## ZnGeSe<sub>2</sub> (space group P3m1, trigonal), for T = 300 K
ML-r²SCAN+rVV10 results
C<sub>V</sub> per unit volume: 1.70 MJ/(m³ K)

## Mg<sub>2</sub>ScTaO<sub>6</sub> (space group R3, rhombohedral), for T = 300 K
ML-r²SCAN+U results
C<sub>V</sub> per unit volume: 2.84 MJ/(m³ K)

## LuAu<sub>2</sub>ScS<sub>4</sub> (space group Pmc2<sub>1</sub>, orthorhombic), for T = 300 K
ML-DFT (r2SCAN) results
C<sub>V</sub> per unit volume: 1.71 MJ/(m³ K)

## RbNdS2 (space group R-3m), at 300 K
ML-r²SCAN+rVV10 results
C<sub>V</sub> per unit volume: 1.35 MJ/(m³ K)

## SiO(SeO<sub>3</sub>) (space group Pna2<sub>1</sub>, orthorhombic), for T = 300 K
ML-DFT (r2SCAN) results
C<sub>V</sub> per unit volume: 1.91 MJ/(m³ K)

## M'-gadolinium orthotantalate, for T = 300 K
ML-DFT (r2SCAN) results
C<sub>V</sub> per unit volume: 2.54 MJ/(m³ K)

## YTl<sub>3</sub>Bi<sub>2</sub>Te<sub>6</sub> (space group P4/mmm, tetragonal), for T = 300 K
ML-r²SCAN+rVV10 results
C<sub>V</sub> per unit volume: 1.18 MJ/(m³ K)

## PrSiSe3 (space group P-31m), at 300 K
ML-r²SCAN+rVV10 results
C<sub>V</sub> per unit volume: 1.37 MJ/(m³ K)

## Ca5Te4S (space group Immm), at 300 K
ML-r²SCAN+rVV10 results
C<sub>V</sub> per unit volume: 1.31 MJ/(m³ K)

## SrIF (space group P4/nmm), at 300 K
ML-r²SCAN+rVV10 results
C<sub>V</sub> per unit volume: 1.53 MJ/(m³ K)

## NaBN4O8 (space group Cmcm), at 300 K
ML-DFT (r2SCAN) results
C<sub>V</sub> per unit volume: 2.17 MJ/(m³ K)

## Li2RuTeO6 (space group P4122), at 300 K
ML-r²SCAN+U results
C<sub>V</sub> per unit volume: 2.80 MJ/(m³ K)

## Na<sub>2</sub>PtO<sub>2</sub> (space group Immm, orthorhombic), for T = 300 K
ML-DFT (r2SCAN) results
C<sub>V</sub> per unit volume: 2.57 MJ/(m³ K)

## Cs<sub>2</sub>Zn<sub>3</sub>S<sub>4</sub> (space group Ibam, orthorhombic), for T = 300 K
ML-DFT (r2SCAN) results
C<sub>V</sub> per unit volume: 1.51 MJ/(m³ K)

## ZrMo<sub>2</sub>W<sub>9</sub>S<sub>24</sub> (space group P-6m2, hexagonal), for T = 300 K
ML-r²SCAN+rVV10 results
C<sub>V</sub> per unit volume: 1.89 MJ/(m³ K)

## MgIrF<sub>6</sub> (space group P312, trigonal), for T = 300 K
ML-DFT (r2SCAN) results
C<sub>V</sub> per unit volume: 2.83 MJ/(m³ K)

## LaGa<sub>3</sub>O<sub>6</sub> (space group P6<sub>3</sub>/mmc, hexagonal), for T = 300 K
ML-DFT (r2SCAN) results
C<sub>V</sub> per unit volume: 2.57 MJ/(m³ K)

## ordered SrSe<sub>1.5</sub>S<sub>0.5</sub> (space group P1, triclinic), for T = 300 K
ML-r²SCAN+rVV10 results
C<sub>V</sub> per unit volume: 1.41 MJ/(m³ K)

## CaCo<sub>6</sub>Ni<sub>2</sub>O<sub>12</sub> (space group P2/c, monoclinic), for T = 300 K
ML-r²SCAN+U results
C<sub>V</sub> per unit volume: 3.13 MJ/(m³ K)

## SrZnZrO<sub>4</sub> (space group Imma, orthorhombic), for T = 300 K
ML-DFT (r2SCAN) results
C<sub>V</sub> per unit volume: 2.36 MJ/(m³ K)

## La<sub>3</sub>O<sub>3</sub>Br (space group R-3, rhombohedral), for T = 300 K
ML-DFT (r2SCAN) results
C<sub>V</sub> per unit volume: 1.65 MJ/(m³ K)

## TaPO4 (space group Cmcm), at 300 K
ML-r²SCAN+U results
C<sub>V</sub> per unit volume: 2.25 MJ/(m³ K)

## AgZnAlTe<sub>3</sub> (space group Cm, monoclinic), for T = 300 K
ML-r²SCAN+rVV10 results
C<sub>V</sub> per unit volume: 1.33 MJ/(m³ K)

## Na2LuWO4(PO4) (space group Ibca), at 300 K
ML-DFT (r2SCAN) results
C<sub>V</sub> per unit volume: 2.13 MJ/(m³ K)

## BaAs2O6 (space group R3), at 300 K
ML-DFT (r2SCAN) results
C<sub>V</sub> per unit volume: 2.20 MJ/(m³ K)

## Sr<sub>4</sub>PdO<sub>6</sub> (space group R-3c, rhombohedral), for T = 300 K
ML-DFT (r2SCAN) results
C<sub>V</sub> per unit volume: 2.37 MJ/(m³ K)

## Gd<sub>5</sub>Lu<sub>3</sub>O<sub>12</sub> (space group R-3, rhombohedral), for T = 300 K
ML-DFT (r2SCAN) results
C<sub>V</sub> per unit volume: 2.27 MJ/(m³ K)

## CuInHfSe<sub>2</sub>S (space group Cmcm, orthorhombic), for T = 300 K
ML-DFT (r2SCAN) results
C<sub>V</sub> per unit volume: 1.75 MJ/(m³ K)

## Ti<sub>3</sub>BO<sub>6</sub> (space group Pnma, orthorhombic), for T = 300 K
ML-r²SCAN+U results
C<sub>V</sub> per unit volume: 2.82 MJ/(m³ K)

## K2Na14Pb3O14 (space group Immm), at 300 K
ML-DFT (r2SCAN) results
C<sub>V</sub> per unit volume: 2.44 MJ/(m³ K)

## AgAuSe (space group Cmcm, orthorhombic), for T = 300 K
ML-r²SCAN+rVV10 results
C<sub>V</sub> per unit volume: 1.76 MJ/(m³ K)

## Fe2CrTi (space group Fm-3m), at 300 K
ML-DFT (r2SCAN) results
C<sub>V</sub> per unit volume: 2.97 MJ/(m³ K)